# ML estimates for known or invented materials (not first-principles results)

In2SnO5 in P42/nmc, tetragonal by ML-r2SCAN -> conduction-band polaron mass 0.279 m_0
BaAu2GeS4 in Pban by ML-r2SCAN+rVV10 and r2SCAN -> conduction-band polaron mass 0.49 m_0
N2O3 in P-3m1, trigonal by ML-r2SCAN -> conduction-band polaron mass 10.1 m_0
RbClO4 in P21/m, monoclinic by ML-r2SCAN -> conduction-band polaron mass 1.89 m_0
PrScSe3 in Cmcm by ML-r2SCAN+rVV10 and r2SCAN -> conduction-band polaron mass 0.72 m_0
Sr2LaBiSe6 in C2/m, monoclinic by ML-r2SCAN -> conduction-band polaron mass 0.56 m_0
Ag24Sb7AsSe32 in Cc, monoclinic by ML-r2SCAN+rVV10 and r2SCAN -> conduction-band polaron mass 0.195 m_0
Ba4Sb2Se in I-42d, tetragonal by ML-r2SCAN+rVV10 and r2SCAN -> conduction-band polaron mass 0.68 m_0